Estimates, from a fitted model

Columns: ML-estimated formation enthalpy [eV per atom]; ML-estimated bulk modulus [GPa]
Zr0.8Hf0.2Br3.1 (P6_3/mcm, #193) is -1.62 16
Yb3Ta7Mn6Sb12 is -0.38 78
Pr3Y2P5 is -1.74 90
Rb2NaLaCr3Cl15 is -1.87 18
Se3O10 is -0.49 15
AgSb15 is 0.02 47
GdCo0.9Fe0.1O2.968 is -2.60 180
Zn2N6 is 0.43 28
CuGa2O4 is -1.85 180
ZrNd2 (P63/mmc) is -0.05 44
Al2GeO5 is -2.93 160
Ca2La2O5 is -3.51 110
ZnHg3(TeCl2)2 is -0.76 25
LaSb2S3I2Br is -0.96 24
KCdBr3 is -1.48 20
KPbO is -1.17 27
Si3Ag2PtCl16 is -1.12 12
LiBr0.75I0.25 is -1.69 24
Pt7B3 is -0.19 250
ZnH6SO7 is -1.32 37
NiO11V4 is -2.21 90
HgMn2O2 is -1.48 74
In2Rh is -0.41 110
SrH8Cl2O4 is -1.41 27
GeCu2 is -0.03 120
HfSb is -0.73 100
CsAuBr4 (C2/c, #15) is -0.88 11
ErOF is -4.23 150
K2SiAs4F18 is -2.57 13
SiPd3 is -0.62 180
Ti0.9597Gd0.0403O2 is -3.29 190
ZnMn(PO4)2 is -2.24 90